Surrogate-model predictions for known or invented materials:

[ML-r2SCAN meta-GGA] TaSbO5 [P-1], neutral O vacancy, O-rich: formation energy E_f = 3.01 eV